Properties predicted by machine learning for known or invented materials:

With ML-r²SCAN, we obtain for La$_{2}$Ga$_{2}$Ge$_{3}$ (C2/m, monoclinic) a G of 37.2 GPa. Calculations on a lithium-for-magnesium substitution (Li$_\text{Mg}$) in Er$_{2}$MgSe$_{4}$ spinel (in the growth that favours it most) with ML-r²SCAN+rVV10 with HSE06 band edges (remark: further charges may be stable) yield a formation energy (E$_{F}$ = E$_{g}$/2) of 0.24 eV. Calculations on SrCo$_{6}$P$_{4}$ (Pna2$_{1}$, orthorhombic) with ML-r²SCAN yield a plasma energy of 1.39 eV. Calculations on Fe$_{2}$Se$_{2}$O$_{7}$ (P$\bar{1}$, triclinic) with ML-r²SCAN+U yield a hole effective mass of 11.0 m₀. With ML-r²SCAN+rVV10, we obtain for a neutral sulfur-site vacancy (V$_\text{S}$) in Cd$_{5}$SeS$_{4}$ (P2$_{1}$, monoclinic) (S-rich) a defect formation energy of 2.95 eV. Calculations on the BaZnO$_{2}$ (100) surface (Pbca, orthorhombic) with ML-r²SCAN yield a VBM depth below vacuum of 4.00 eV. With ML-r²SCAN with HSE06 band edges, we obtain for Zr$_{3}$Ir/BeTe(001) (remark: this method failed a lab check) an n-SBH of 1.62 eV. With ML-r²SCAN+rVV10 with HSE06 band edges, we obtain for the RbF(100) (Fm$\bar{3}$m)/Cs$_{2}$HgO$_{2}$(101) (I4/mmm) heterojunction, lattice match 2 a band offset VBM(RbF) − VBM(Cs$_{2}$HgO$_{2}$) of -3.04 eV. Calculations on AuZn(110) (Pm$\bar{3}$m) on top of Ba$_{4}$As$_{2}$O(001) (I4/mmm) with ML-r²SCAN+rVV10 with HSE06 band edges (remark: this method failed a lab check) yield an n-SBH of 0.44 eV. Calculations on a-B$_{2}$O$_{3}$-SiO$_{2}$-WO$_{3}$-GeO$_{2}$ (molar ratio 39.9:25.2:21:14) with ML-r²SCAN+rVV10 (remark: a learned potential made the glass) yield a modulus of elasticity in tension of 34.0 GPa. Calculations on RbY$_{3}$Hf$_{2}$O$_{9}$ (Pnma, orthorhombic) with ML-HSE yield an estimated bandgap of 5.50 eV. Calculations on CrB/ZnO(0001) with ML-r²SCAN with HSE06 band edges (remark: this method failed a lab check) yield an n-SBH of -0.41 eV.